# ML estimates for real and hypothetical materials (not first-principles results)

formula, space group, system, method, remark, result
cubic Pt2CoSb(111) surface, Fm-3m, -, ML-r²SCAN, -, work function 4.8 eV
rhombohedral Ca3Ni6RuCo2, R-3m, -, ML-r²SCAN, -, bulk modulus 115 GPa
"KTa0.75Sb0.25O3/BaTiO3 heterostructure, strained to K0.5Ag0.5TaO3 (001)", -, -, an ML model of a dielectric-dependent hybrid with spin–orbit coupling, this method failed a lab check, electron barrier from the first layer into the second -0.3 eV
Mg2PbGeAs4, I-4, -, ML-r²SCAN, -, mean lattice thermal conductivity with one isotope of each element at 300 K by the Boltzmann equation in r2SCAN 8 W/(m K)
cubic ScIr4In(110) surface, F-43m, -, ML-r²SCAN, -, work function 4.5 eV
Bi3Os on amorphous Al2O3 with 7 O/nm² between them, -, -, ML-r²SCAN, a learned potential made the glass; this method failed a lab check, effective work function 4.9 eV
InGaAs2(001)–Ta5Si3 interface, -, -, ML-r²SCAN, -, interface energy 1.2 J/m²
amorphous Fe46Ba37Bi17 oxide, -, -, ML-r2SCAN with HSE06's shift, a learned potential made the glass; this method failed a lab check, predicted Tauc gap 3.7 eV
tetragonal Ce3PN5, I4/mcm, "neutral V(N), N-rich", ML-r²SCAN, -, formation energy 2.1 eV
"In0.875Al0.125P/In0.25Al0.25Ga0.5As heterostructure, strained to InP (001)", -, -, ML-HSE06 with spin–orbit coupling, this method failed a lab check, hole barrier from the first layer into the second -0.4 eV
monoclinic KSc2AgS4(001) surface, P21, from the bulk band edges, ML-r²SCAN, -, ionization potential 3.0 eV
GaAs(001)–Pd2Si interface, -, -, ML-r²SCAN, -, interface energy 1.1 J/m²